# Approximate values from a learned model for materials that may not exist

We ran ML-DFT-r2SCAN on LaHo3Cr4Ga3Cu9 (space group #191) and found that its heat of formation is -0.23 eV atom⁻¹. When CsCl-type HoMg(110) on orthorhombic CuSbS2(001) is calculated with ML-r2SCAN+rVV10 (remark: this method failed a lab check), the work of interfacial separation is 3.03 J/m². We ran ML-r2SCAN+rVV10 on Cs2KLaTe4Pd2 (space group #44) and found that its heat of formation is -1.13 eV atom⁻¹. When the (010) surface of Sr2SiSe2S2 (space group Ama2) is calculated with ML-r2SCAN+rVV10, the VBM depth below vacuum is 4.47 eV. When Al2TeF4 (space group #64) is calculated with ML-r2SCAN+rVV10, the estimated band-gap energy is 2.33 eV. We ran ML-DFT-r2SCAN on Sr2AuScO6 (space group Cmcm) and found that its G-modulus is 73 GPa. We ran ML-HSE06+SOC on the Si/In0.0625Al0.0625Ga0.875As heterojunction, pseudomorphic on GaAs(001) (remark: this method failed a lab check) and found that its ΔE_c (In0.0625Al0.0625Ga0.875As relative to Si) is 0.58 eV. When Be5Se4S (space group #44) is calculated with ML-r2SCAN+rVV10, the m_h* is 0.56 m_0. We ran ML-DFT-r2SCAN on the (20-1) face of Sn5VO3 (space group #4) and found that its γ_surf is 0.44 J/m². We ran ML-DFT-r2SCAN on the a-SiO2/a-HfO2 heterostructure with a ternary oxide interlayer of 50 cation% Ho and 50 cation% Zr (remark: a learned potential made the glass; this method failed a lab check; the HfO2 is largely crystalline) and found that its threshold voltage shift ΔV_th is -0.209 V. When the In0.3125Ga0.6875As/Al0.25Ga0.75As0.9375P0.0625 heterojunction, pseudomorphic on GaAs(001) is calculated with ML-HSE06+SOC (remark: this method failed a lab check), the ΔE_v (In0.3125Ga0.6875As relative to Al0.25Ga0.75As0.9375P0.0625) is 0.30 eV. We ran ML-DFT-HSE06 on Se0.44As0.31Ga0.13Si0.12 glass (remark: a learned potential made the glass) and found that its estimated E_g (without band tails) is 2.16 eV. We ran ML-DFT-r2SCAN on Mg2Al3TiS8 (space group #166) and found that its m_h* is 9.1 m_0. We ran ML-r2SCAN with HSE06's shift on Ge0.54Ca0.25As0.21 glass (remark: a learned potential made the glass; this method failed a lab check) and found that its estimated E_Tauc is 1.10 eV. We ran ML-DFT-HSE06 on the Li_{Mg} defect in MgPS3F (space group #148) (remark: further charges may be stable) and found that its (0/−1) level relative to the valence band maximum is 0.58 eV. When InGaAs2 with an amorphous Si0.7Ta0.3O1.84N0.2 overlayer is calculated with ML-r2SCAN with hybrid band edges (remark: a learned potential made the glass; this method failed a lab check), the conduction band offset (Si0.7Ta0.3O1.84N0.2 minus InGaAs2) is 2.94 eV. We ran ML-DFT-PBEsol on La5In2Ge2 (space group #64) and found that its G-modulus is 17.8 GPa. We ran ML-r2SCAN+rVV10 with HSE06 band edges on monolayer SnSe2 on Sb(01-12) (remark: this method failed a lab check) and found that its n-type Schottky barrier is 0.13 eV. When PrRu4Sb12 (space group #204) is calculated with ML-DFT-r2SCAN, the bulk elastic modulus is 103 GPa. When In0.875Ga0.125P/Ge0.875Sn0.125 on ZnTe(001) is calculated with ML-HSE06+SOC (remark: this method failed a lab check), the ΔE_v (In0.875Ga0.125P relative to Ge0.875Sn0.125) is -0.91 eV. We ran ML-r2SCAN+rVV10 with HSE06 band edges on a cubic TaN(100) contact on orthorhombic Mg2SiO4(100) (remark: this method failed a lab check) and found that its n-type Schottky barrier is 1.91 eV. When As0.39Se0.31Te0.3 glass is calculated with ML-r2SCAN+rVV10 (remark: a learned potential made the glass), the Young's modulus of elasticity is 17.0 GPa. We ran ML-DFT-HSE06 on amorphous Sb28As6Ge40S26 (remark: a learned potential made the glass) and found that its estimated E_g (without band tails) is 1.44 eV. We ran ML-r2SCAN+rVV10 with HSE06 band edges on the Sr_{Ag} defect in Mn4Ga4Ag4Te3S9 (space group #141) (Δμ at the growth limit of lowest defect ΔH_f) (remark: further charges may be stable) and found that its ΔH_f (E_F = E_VBM + E_g/2) is 1.47 eV.